Estimates, from a fitted model

Columns: ML-estimated band gap energy [eV]; ML-estimated formation enthalpy [eV/atom]; ML-estimated linear expansion coefficient [10⁻⁶/K]; ML-estimated electronic permittivity
Cs3GdI6 3.57 -1.7 33 3.25
K3Na0.98Li0.02W2O8 5.42 -2.3 29 2.73
La3.92Nd0.08Se7S 1.20 -2.0 16 10.5
LiGa0.25In0.75Te2 1.77 -0.70 10 6.4
K2W3Se3O16 3.67 -1.7 20 3.83
K1.2Na0.8Zn3Se4 2.80 -1.0 20 4.87
HfS1.6O0.4 2.42 -2.2 8 6.7
Zn0.28Cd0.72S 2.66 -0.8 5.1 5.1
CrBa2O5 (C2/m) 1.83 -2.7 16 3.90
NiCaMo3O8 1.16 -2.1 9 5.6
FeSi0.95Ge0.05 0.13 -0.39 12 32.0
Rb4CuSb2Cl12 1.31 -1.5 31 3.58
P2.4As1.6S5 2.50 -0.24 24 5.7
BiFe0.94Ni0.06O3 2.27 -1.5 9 6.3
Te0.9Se0.1 0.47 -0.03 26 23.7
CrAgO1.85Rb0.15 2.18 -1.6 9 5.8
Mg2Zn2NiRuO7 1.62 -2.0 9 4.47
Ca3Dy2(PSe4)4 1.99 -1.1 14 6.3
ScSeCl 2.47 -2.1 16 5.2
Ba3Ge0.04S8Sb1.96Sn 1.70 -1.3 15 6.4
Li3AsS2Se2 2.24 -0.9 17 4.71
MnGa2ZnS5 3.15 -1.0 8 5.4
Sr2PdMn2O8 1.29 -2.1 9 5.2
PrGaTeO6 4.32 -2.3 6.4 3.61
Tl14Hf5Pb3S20 1.56 -0.9 17 8.2
PdSe0.05S1.95 0.79 -0.27 2.9 12.1
V3As1.85P0.15O9 1.06 -2.1 15 4.14
Li5InS4 3.60 -1.3 20 4.18
CuTe1.2Se0.8I 1.15 -0.20 15 8.8
RbNdZnTe3 (Cmcm) 1.75 -1.2 22 6.5
EuPtS2 1.01 -1.4 12 9.5
Pr(AlS2)3 2.89 -1.6 12 5.7